# A fitted model's guesses for materials that may not exist

Calculations on SrMg (100) on top of LaScO<sub>3</sub> (100) with ML-r2SCAN+rVV10 with HSE06 band edges (remark: this method failed a lab check) yield a barrier height Φ<sub>Bn</sub> of 1.37 eV.
With ML-r2SCAN+rVV10 with HSE06 band edges, we obtain for Hf (0001) on top of Bi<sub>2</sub>O<sub>2</sub>Se (101) (remark: this method failed a lab check) a barrier height Φ<sub>Bn</sub> of -0.70 eV.
Calculations on Pm-3m BaNbO3(111) on R-3m Ba3As2O8(01-12) with ML-r2SCAN+rVV10 with HSE06 band edges (remark: this method failed a lab check) yield a barrier height Φ<sub>Bn</sub> of 1.34 eV.
With ML-r2SCAN+rVV10 with HSE06 band edges, we obtain for P42/mnm IrO2(110) on P-3m1 ZrSe2(0001) (remark: this method failed a lab check) a barrier height Φ<sub>Bn</sub> of 0.53 eV.
With ML-r2SCAN+rVV10 with HSE06 band edges, we obtain for hexagonal C (0001) on top of Sr<sub>3</sub>P<sub>4</sub> (010) (remark: this method failed a lab check) a barrier height Φ<sub>Bn</sub> of 1.09 eV.
With ML-r2SCAN+rVV10 with HSE06 band edges, we obtain for Pm-3m TiIr3(110) on Im-3 CoSb3(110) (remark: this method failed a lab check) a barrier height Φ<sub>Bn</sub> of 0.61 eV.
With ML-r2SCAN+rVV10 with HSE06 band edges, we obtain for LaCu<sub>2</sub> (10-10) on top of AgScSe<sub>2</sub> (0001), fit 2 (remark: this method failed a lab check) a barrier height Φ<sub>Bn</sub> of 0.30 eV.
With ML-r2SCAN+rVV10 with HSE06 band edges, we obtain for P63/mmc Ti2AlN(0001) on P-3m1 ZrSe2(0001) (remark: this method failed a lab check) a barrier height Φ<sub>Bn</sub> of 0.09 eV.
Calculations on Im-3m Mo(100) on Cmc21 Ca3Ti2O7(100) with ML-r2SCAN+rVV10 with HSE06 band edges (remark: this method failed a lab check) yield a barrier height Φ<sub>Bn</sub> of 0.27 eV.
With ML-r2SCAN+rVV10 with HSE06 band edges, we obtain for TbHg (100) on top of CaHI (001) (remark: this method failed a lab check; 4f levels left out) a barrier height Φ<sub>Bn</sub> of 0.31 eV.
Calculations on TiAl (110) on top of BaS<sub>3</sub> (001) with ML-r2SCAN+rVV10 with HSE06 band edges (remark: this method failed a lab check) yield a barrier height Φ<sub>Bn</sub> of 0.69 eV.
Calculations on C2/m NbAs2(20-1) on Pnnm CaBr2(010) with ML-r2SCAN+rVV10 with HSE06 band edges (remark: this method failed a lab check) yield a barrier height Φ<sub>Bn</sub> of 3.20 eV.
With ML-r2SCAN+rVV10 with HSE06 band edges, we obtain for LiZn (100) on top of Cu<sub>2</sub>ZnSiS<sub>4</sub> (010) (remark: this method failed a lab check) a barrier height Φ<sub>Bn</sub> of 0.82 eV.
Calculations on LuIr<sub>2</sub> (111) on top of hexagonal GaN (11-20) with ML-r2SCAN+rVV10 with HSE06 band edges (remark: this method failed a lab check) yield a barrier height Φ<sub>Bn</sub> of 1.14 eV.
With ML-r2SCAN+rVV10 with HSE06 band edges, we obtain for Au (110) on top of Ca<sub>4</sub>P<sub>2</sub>O (001) (remark: this method failed a lab check) a barrier height Φ<sub>Bn</sub> of 0.83 eV.
With ML-r2SCAN+rVV10 with HSE06 band edges, we obtain for Tl (10-11) on top of MgSb<sub>2</sub>O<sub>6</sub> (100) (remark: this method failed a lab check) a barrier height Φ<sub>Bn</sub> of -0.04 eV.
With ML-r2SCAN+rVV10 with HSE06 band edges, we obtain for NbIr (110) on top of CaMg<sub>2</sub>Sb<sub>2</sub> (0001) (remark: this method failed a lab check) a barrier height Φ<sub>Bn</sub> of 0.41 eV.
With ML-r2SCAN+rVV10 with HSE06 band edges, we obtain for Ni<sub>3</sub>P (110) on top of PbBr<sub>2</sub> (001) (remark: this method failed a lab check) a barrier height Φ<sub>Bn</sub> of 1.04 eV.
Calculations on Ti (10-10) on top of BaWO<sub>4</sub> (101) with ML-r2SCAN+rVV10 with HSE06 band edges (remark: this method failed a lab check) yield a barrier height Φ<sub>Bn</sub> of 0.79 eV.
Calculations on Pm-3m Cu3Au(100) on P-3m1 Ge2Sb2Te5(0001) with ML-r2SCAN+rVV10 with HSE06 band edges (remark: this method failed a lab check) yield a barrier height Φ<sub>Bn</sub> of -0.01 eV.
With ML-r2SCAN+rVV10 with HSE06 band edges, we obtain for Cu (110) on top of Ba<sub>3</sub>As<sub>2</sub>O<sub>8</sub> (0001) (remark: this method failed a lab check) a barrier height Φ<sub>Bn</sub> of 2.11 eV.
Calculations on LaMg<sub>2</sub> (111) on top of GeS (100) with ML-r2SCAN+rVV10 with HSE06 band edges (remark: this method failed a lab check) yield a barrier height Φ<sub>Bn</sub> of 0.54 eV.
Calculations on Pnma PtSi(100) on Fm-3m Li2O(111) with ML-r2SCAN+rVV10 with HSE06 band edges (remark: this method failed a lab check) yield a barrier height Φ<sub>Bn</sub> of 3.41 eV.
Calculations on R32 Ni3Se2(10-11) on I4/mmm Ba2ZrS4(101) with ML-r2SCAN+rVV10 with HSE06 band edges (remark: this method failed a lab check) yield a barrier height Φ<sub>Bn</sub> of 0.01 eV.